ML estimates for possibly hypothetical materials (not calculations):

Within ML-r2SCAN, Br₇ClLi₁₂O₂ (space group R3) is found to have a shear modulus of 13 GPa.

intermetallic InW₇Zr₂ (space group I4/mmm) was studied in ML-r2SCAN, where its shear modulus equals 94 GPa.

intermetallic Pd₃PtIn₂ (space group Cmmm) was studied in ML-r2SCAN, where its shear modulus equals 51 GPa.

Within ML-r2SCAN, intermetallic NbCu₄In₅ (space group P4/mmm) is found to have a shear modulus of 35 GPa.

Within ML-r2SCAN+rVV10, CoO₆PZn₂ (space group Pnma) is found to have a shear modulus of 52 GPa.

intermetallic SrMg₉Cu₃ (space group C2/m) was studied in ML-r2SCAN, where its shear modulus equals 25 GPa.

intermetallic MnCo₃NiBa₅ (space group R3m) was studied in ML-r2SCAN, where its shear modulus equals 6 GPa.

Within ML-r2SCAN, intermetallic Sc₃MgAu₄ (space group R3̄m) is found to have a shear modulus of 35 GPa.

KWO3 (space group I213) was studied in ML-PBEsol, where its shear modulus equals 63 GPa.

Within ML-r2SCAN, YRhGe₃ (yttrium rhodium germanide) (space group P4/mmm) is found to have a shear modulus of 40 GPa.

Y₂RuPdSi (yttrium ruthenium palladium silicide) (space group P4/mmm) was studied in ML-r2SCAN, where its shear modulus equals 43 GPa.

Ca₂MnO₇P (space group Cm) was studied in ML-HSE06, where its shear modulus equals 29 GPa.

Ge₂OSc₂Sr₂ (space group I4/mmm) was studied in ML-r2SCAN, where its shear modulus equals 48 GPa.

intermetallic CaNi₂Ag₃ (space group P6/mmm) was studied in ML-r2SCAN, where its shear modulus equals 40 GPa.

intermetallic Y₄Cu₉Sn₄Pt₃ (space group I4mm) was studied in ML-r2SCAN, where its shear modulus equals 36 GPa.

Ba17Y3Mn3O4 (space group Cm) was studied in ML-r2SCAN+rVV10, where its shear modulus equals 7 GPa.

Within ML-r2SCAN, V3Cu2As6C2 (space group P1) is found to have a shear modulus of 66 GPa.

intermetallic Mg₂ReMn₃ (space group P6₃/mmc) was studied in ML-r2SCAN, where its shear modulus equals 55 GPa.

intermetallic Sr₃Pt₄Al₂ (space group C2/m) was studied in ML-r2SCAN, where its shear modulus equals 27 GPa.

Al₄TaV₆W₃Zr₄ (space group C2/m) was studied in ML-r2SCAN, where its shear modulus equals 63 GPa.

intermetallic CoAgNb (space group P6̄2m) was studied in ML-r2SCAN, where its shear modulus equals 58 GPa.

As₂Ni₂₅Sb₃Te₅ (space group P3m1) was studied in ML-r2SCAN, where its shear modulus equals 45 GPa.

Within ML-r2SCAN, Ba₂GeO₆Ti (space group Fm3̄m) is found to have a shear modulus of 110 GPa.

Within ML-r2SCAN+rVV10, MgZrTe₃ (magnesium zirconium telluride) (space group C2/m) is found to have a shear modulus of 20 GPa.

Within ML-r2SCAN, CaMg₂Pd₃F₁₈ (calcium magnesium palladium fluoride) (space group R3̄m) is found to have a shear modulus of 26 GPa.

Within ML-r2SCAN, NdRhO3 (space group Pnma) is found to have a shear modulus of 69 GPa.

Within ML-r2SCAN, intermetallic HfTiCr₂Co₂ (space group P3m1) is found to have a shear modulus of 77 GPa.

Within ML-r2SCAN, Hf₃Zr₃AlAs₂ (hafnium zirconium aluminum arsenide) (space group P6̄2m) is found to have a shear modulus of 79 GPa.

Within ML-r2SCAN, In₆O₇Si₂ (space group R3) is found to have a shear modulus of 13 GPa.

Within ML-r2SCAN, intermetallic SrMg₆Ag₄ (space group P6̄m2) is found to have a shear modulus of 17 GPa.

LaIr₂P₂ (lanthanum iridium phosphide) (space group I4/mmm) was studied in ML-r2SCAN, where its shear modulus equals 71 GPa.

YZnCu₃Si₃ (yttrium zinc copper silicide) (space group I4̄m2) was studied in ML-r2SCAN, where its shear modulus equals 62 GPa.